formula & symmetry & theory & ε$_{s}$ \\
\hline
Be$_{2}$B$_{2}$PN$_{5}$ & Pm & ML-r2SCANh & 8.1 \\
ZnCrO4 & P21/c & ML-DFT-r2SCAN & 8.7 \\
PbBAsS$_{4}$ & P2$_{1}$ & ML-r2SCAN and r2SCAN+rVV10 & 17.9 \\
thallium indium diselenide & Pna2$_{1}$ & ML-DFT-r2SCAN & 19.3 \\
chalcopyrite-type LiPN$_{2}$ & - & ML-DFT-r2SCAN & 8.5 \\
YPO4·H2O & C2/c & ML-r2SCAN+U and HSE06 & 8.3 \\
N2S & C2 & ML-r2SCAN and r2SCAN+rVV10 & 3.78 \\
Cs2TiF6 & P321 & ML-DFT-r2SCAN & 6.7 \\
LaScS$_{3}$ & Pnma & ML-r2SCAN and r2SCAN+rVV10 & 21.1 \\
LiLa(TiN$_{2}$)$_{2}$ & P2$_{1}$/m & ML-DFT-r2SCAN & 46.5 \\
HfSnSi2O7 & C2 & ML-r2SCANh & 28.7 \\
BAlWO$_{6}$ & P$\bar{3}$1c & ML-DFT-r2SCAN & 21.5 \\
Zr$_{3}$Cd$_{4}$Cu$_{2}$Mo$_{3}$Se$_{16}$ & P$\bar{1}$ & ML-r2SCAN, with PBEsol+U's ε∞ & 18.8 \\
CsAsS3 & Cmce & ML-r2SCAN+rVV10 and PBEsol+U & 7.0 \\
RbY(SeO$_{3}$)$_{2}$ & Pa$\bar{3}$ & ML-DFT-r2SCAN & 8.7 \\
Y2O2(CN2) & P-3m1 & ML-DFT-r2SCAN & 10.6 \\
BiLa$_{3}$S$_{4}$ & Cc & ML-r2SCAN and r2SCAN+rVV10 & 22.8 \\
Ba$_{2}$MgO$_{3}$ & Pnma & ML-DFT-r2SCAN & 17.3 \\
Nb$_{3}$AlFe$_{3}$Sb$_{2}$Ru & P1 & ML-DFT-r2SCAN & 42.1 \\
ordered Hf$_{0.2}$Ti$_{0.8}$O$_{2}$ & P$\bar{4}$2$_{1}$m & ML-r2SCAN, with HSE06's ε∞ & 125 \\
Be3AlNTe3 & Pmn21 & ML-HSEsol & 9.2 \\
Mn$_{3}$H$_{24}$C$_{16}$N$_{16}$Cl$_{8}$ & C2/m & ML-r2SCAN and r2SCAN+rVV10 & 4.78 \\
praseodymium oxytelluride & I4/mmm & ML-r2SCANh & 19.6 \\
RbAl$_{3}$O$_{5}$ & P2$_{1}$2$_{1}$2$_{1}$ & ML-DFT-r2SCAN & 8.0 \\